Surrogate-model predictions

With ML-r2SCAN+rVV10, we obtain for monoclinic La15Ge6Ir4 (space group Pm, No. 6) an E_form of -0.8 eV/atom.
With ML-r2SCAN+rVV10 with HSE06 band edges, we obtain for Fm-3m Ag(111) on F-43m AlP(110) (remark: this method failed a lab check) a Schottky barrier to the conduction band of 0.8 eV.
Calculations on monoclinic Mg3Ge3Ga2 (space group C2/m, No. 12) with ML-r²SCAN yield a predicted electronic band gap of 0.0 eV.
With ML-RPBE, we obtain for the monoclinic intermetallic La2Rh2Ga (11-1) surface (space group C2/c, No. 15) a ΔE_O (RPBE) of -1.9 eV.